Estimated by a model fitted to DFT

3C-SiC, F interstitial migration, +1 charge state by ML-estimated r²SCAN -> migration barrier 2.34 eV